Surrogate-model predictions for real and hypothetical materials (not calculations)

formula  symmetry  case  method  remark  result
CaMo2S4 (calcium molybdenum sulfide)  Pmmn  -  ML-r2SCAN+U  -  density of states effective mass of holes 2.38 mₑ
Ti-Ru-Ga compound Ti4Ru7Ga6  Im-3m  -  ML-r2SCAN  -  volume 14.8 Å3/atom
Sn(SeCN)2  P-1  -  ML-r2SCAN+rVV10 and r2SCAN  -  polaron-renormalized hole effective mass 1.90 mₑ
Zr-Rh compound ZrRh2  Fd-3m  (1 0 0)-oriented surface  ML-r2SCAN  -  isotropic surface stress f (tensile positive) 2.03 N/m
ZrTi3Si4Se4  Pmma  -  ML-r2SCAN  -  vibrational Helmholtz energy A_vib at 50 K 42.8 meV atom⁻¹
SnS3 (tin sulfide)  P1  -  ML-r2SCAN+rVV10  -  Debye temperature from the mean phonon frequency 384 K
Hf10Si7  P-31m  -  ML-r2SCAN  -  interband ε2 at 0.5 eV 56
Ti4CuIr3  I4/mmm  -  ML-r2SCAN  -  N(EF) 0.78 per eV per atom
Sr2Rh2AsSi  P4mm  -  ML-r2SCAN+rVV10  -  Young modulus 82 GPa
ordered Mg0.5Zn0.5O  Pmc21  F-for-O substitution  ML-HSE06  further charges may be stable  charge-state transition level (+1/0) under the CBM 0.08 eV
amorphous Al2O3/P2O5/MgO-doped SnO2 (10.6 mol% Al2O3, 7.1 mol% P2O5 and 5.9 mol% MgO)  -  -  ML-r2SCAN with HSE06's shift  a learned potential made the glass; this method failed a lab check  n at 633 nm 1.916
CaTe2O5  Pbcn  Te antisite on the Ca site, optimal growth conditions for forming the defect  ML-r2SCAN with HSE06 band edges  further charges may be stable  formation energy (charge -1, Fermi level at VBM) 4.22 eV